Machine-learning estimates, not calculations

Compound, Method, Remark, Work of separation [J/m²]
BaWO4(001) with a Cu3Au(111) overlayer, ML-estimated r2SCAN+rVV10, this method failed a lab check: a work of adhesion's change between two substrates, 0.58
Y5Si3(10-10)/FeSn(20-21) interface, ML-estimated r2SCAN+rVV10, -, 2.54
AlN(11-20)/Cs2O(0001) interface, ML-estimated r2SCAN+rVV10, -, 0.45
Sc2C(0001)/Ti5Si3(10-11) interface, ML-estimated r2SCAN+rVV10, -, 2.58
P63/mmc Hf(0001) on P-4m2 Ga2AsP(112) [zincblende (110)], ML-estimated r2SCAN+rVV10, this method failed a lab check: work of separation, 2.86
Ce(001) on Nb2O5(100) (B-type pentoxide structure), ML-estimated r2SCAN+rVV10, this method failed a lab check: a work of adhesion's change between two substrates, 2.48
Ibam Ba2ZnAs2(010) on P21/m V2O5(001), ML-estimated r2SCAN+rVV10, -, 1.47
RuGe(100)/TiO2(100) [P4_2/mnm] interface, ML-estimated r2SCAN+rVV10, -, 0.71